{"formula": "Rh3Te2 on Si(001), with segregated Be", "xc": "ML-r²SCAN", "interfacial energy γ [J/m²]": -0.56}
{"formula": "Pt3In/Si (111) stack, with interfacial Mg", "xc": "ML-r²SCAN", "interfacial energy γ [J/m²]": -1.12}
{"formula": "PdZn/diamond (110) stack", "xc": "ML-r²SCAN", "interfacial energy γ [J/m²]": 4.82}
{"formula": "Pb on InAlAs2(110)", "xc": "ML-r²SCAN", "interfacial energy γ [J/m²]": 0.52}
{"formula": "HfN/Cd2SeTe (001) stack", "xc": "ML-r²SCAN", "interfacial energy γ [J/m²]": 0.67}
{"formula": "CrP2/Cd2SeTe (001) stack", "xc": "ML-r²SCAN", "interfacial energy γ [J/m²]": 1.30}
{"formula": "Ru2B3/β-Ga2O3 (100) stack", "xc": "ML-r²SCAN", "interfacial energy γ [J/m²]": 1.00}
{"formula": "PdIn on ZnO(0001)", "xc": "ML-r²SCAN", "interfacial energy γ [J/m²]": 1.15}
{"formula": "YB12/InP (001) stack", "xc": "ML-r²SCAN", "interfacial energy γ [J/m²]": 1.40}
{"formula": "RhPb2/Si (111) stack, with interfacial P", "xc": "ML-r²SCAN", "interfacial energy γ [J/m²]": -0.01}
{"formula": "PdH/ZnSe (001) stack", "xc": "ML-r²SCAN", "interfacial energy γ [J/m²]": 0.49}
{"formula": "MoRh3/6H-SiC (0001) stack", "xc": "ML-r²SCAN", "interfacial energy γ [J/m²]": 0.24}
{"formula": "Eu on Cd2SeTe(110)", "xc": "ML-r²SCAN", "interfacial energy γ [J/m²]": -4.29}
{"formula": "LaCu2/Si (001) stack, with interfacial Ir", "xc": "ML-r²SCAN", "interfacial energy γ [J/m²]": -0.56}
{"formula": "HfN/diamond (001) stack", "xc": "ML-r²SCAN", "interfacial energy γ [J/m²]": 3.85}
{"formula": "ZrAg/H-terminated diamond (110) stack", "xc": "ML-r²SCAN", "interfacial energy γ [J/m²]": 0.27}
{"formula": "V2AlC on AlGaN2(10-10)", "xc": "ML-r²SCAN", "interfacial energy γ [J/m²]": 0.89}
{"formula": "YNi3/ZnTe (110) stack", "xc": "ML-r²SCAN", "interfacial energy γ [J/m²]": -0.07}
{"formula": "Gd/InAs (001) stack", "xc": "ML-r²SCAN", "interfacial energy γ [J/m²]": -3.35}
{"formula": "VRh/GaAs (001) stack", "xc": "ML-r²SCAN", "interfacial energy γ [J/m²]": 0.53}
{"formula": "RhGe/CdTe (001) stack", "xc": "ML-r²SCAN", "interfacial energy γ [J/m²]": 0.99}
{"formula": "PdSi/BP (110) stack", "xc": "ML-r²SCAN", "interfacial energy γ [J/m²]": 1.56}
{"formula": "Ti3Rh5 on Si(001), with segregated In", "xc": "ML-r²SCAN", "interfacial energy γ [J/m²]": 0.27}
{"formula": "ZrOs2/ZnO (000-1) stack", "xc": "ML-r²SCAN", "interfacial energy γ [J/m²]": -2.64}